Provenance: each value below was estimated by a machine-learned model emulating the named method, and none was calculated or measured. Some random noise has been added.

Checked the surrogate HSE06 binding energy for one S atom in an interstitial position with Fe at an interstitial site as its nearest neighbour in WS2 (P63/mmc) (remark: all defects neutral) and got about 1.06 eV.
What does surrogate r2SCAN give for the interface segregation energy (referenced to the dopant inside the semiconductor, negative if the best interface site attracts it) of interstitial Cu at an interface site in the Cu/SiGe(110) stack (remark: an idealized interface)? -1.43 eV.
Estimated interfacial dopant segregation energy for a single N atom replacing Si at the Ti3Ir/Si(110) interface (remark: an idealized interface) (surrogate r2SCAN): -1.62 eV.
For Na substituting for Ge as a nearest neighbour of the Nb_i defect in Ge (Fd-3m), the pair stabilization energy (energy saved by combining two neutral defects into a neutral complex) at the surrogate HSE06 level of theory is 2.75 eV.
